melt-quenched amorphous GeSe (atomic ratio Ge:Se = 33:67)
functional: ML-r2SCAN+rVV10
remark: a learned potential made the glass
mass per unit volume: 4.1 g/cm³

melt-quenched amorphous Al–Sc–Si–O (20.3 at.% Al, 14.1 at.% Sc, 4.7 at.% Si and 60.9 at.% O)
functional: ML-r2SCAN+rVV10
remark: a learned potential made the glass
mass per unit volume: 3.3 g/cm³

melt-quenched amorphous Si–Al–Y–O (23.6 at.% Si, 7.8 at.% Al, 3.9 at.% Y and 64.7 at.% O)
functional: ML-r2SCAN+rVV10
remark: a learned potential made the glass
mass per unit volume: 2.7 g/cm³

melt-quenched amorphous Si–Hf–B–O–N (21.7 at.% Si, 14.6 at.% Hf, 5.4 at.% B, 13.4 at.% O and 44.9 at.% N)
functional: ML-r2SCAN+rVV10
remark: a learned potential made the glass
mass per unit volume: 5.7 g/cm³

melt-quenched amorphous Hf–Ti–La–O (15.6 at.% Hf, 10.8 at.% Ti, 8.3 at.% La and 65.3 at.% O)
functional: ML-r2SCAN+rVV10
remark: a learned potential made the glass
mass per unit volume: 7.0 g/cm³

a-YNiCa (atomic ratio Y:Ni:Ca = 63:28:9)
functional: ML-DFT (r2SCAN)
remark: a learned potential made the glass
mass per unit volume: 4.7 g/cm³

melt-quenched amorphous In–Ba–O (26.1 at.% In, 17.4 at.% Ba and 56.5 at.% O)
functional: ML-r2SCAN+rVV10
remark: a learned potential made the glass
mass per unit volume: 6.1 g/cm³

melt-quenched amorphous Si–Y–Ba–B–O–N (30.4 at.% Si, 3.7 at.% Y, 1.9 at.% Ba, 1.1 at.% B, 49.1 at.% O and 13.8 at.% N)
functional: ML-r2SCAN+rVV10
remark: a learned potential made the glass
mass per unit volume: 2.9 g/cm³